Estimated by a model fitted to DFT

Fm-3m Ac(100) on Fm-3m Al(100); estimated r2SCAN+rVV10; work of separation W_sep 2.07 J m⁻²